Machine-learning estimates, not calculations

wurtzite GaN, Y_Ga-F_i complex / ML-estimated HSE06 (remark: shallow levels aren't counted) / location of ε(0/-1) above the valence band edge: 0.63 eV
alpha-Al$_2$O$_3$, complex of La at the Al position and a vanadium interstitial / estimated HSE / association energy ($\mathrm{La_{Al}}$ (q = 0) + $\mathrm{vanadium_{i}}$ (q = -1) -> ($\mathrm{La_{Al}}$–$\mathrm{vanadium_{i}}$) (q = -1), positive = bound): 0.78 eV
periclase (MgO), nearest-neighbor pair of titanium replacing a magnesium atom and tin in place of one magnesium atom / ML-HSE06 / stabilization energy of the pair in Sn_Mg(+2) + Ti_Mg(+1) → Sn_Mg–Ti_Mg(+3): -0.72 eV
zircon (ZrSiO4), substitutional Mg on the Si site adjacent to a single Sr atom replacing Si / ML-predicted HSE06 (remark: shallow levels aren't counted) / ε(-3/-4) above the valence band maximum: 3.18 eV
C in Fd-3m, Fe in interstitial configuration in the +3 charge state, diamond-cubic / ML-predicted r2SCAN / diffusion barrier: 2.3 eV
bulk hexagonal BN, W substituting for B next to a Zr atom occupying a B site / ML-HSE06 / binding energy (positive if they attract) (Fermi level at mid-gap): 0.17 eV
monoclinic HfO2 in P21/c, nearest-neighbour pair of the C-on-O substitution and I on the O sublattice / ML-estimated HSE06 (remark: shallow levels aren't counted) / position of the +2/+1 level above the VBM: 2.54 eV
cuprite Cu2O, nearest-neighbor pair of an extra, interstitial Li atom and N at an O site / estimated HSE06 (remark: shallow levels aren't counted) / position of the +1/0 level above the VBM: 0.01 eV